A fitted model's guesses for known or invented materials (not calculations):

Calculations on SbF3 (space group Pnma) with ML-r²SCAN+rVV10 yield a P-wave velocity VP of 2.76 km/s.
With ML-r²SCAN, we obtain for the Ni-Nb-Sn compound Ni₂NbSn (space group P6₃/mmc, hexagonal) a C_abs/V of a small sphere in water (700–1350 nm) of 3.08 μm²/μm³.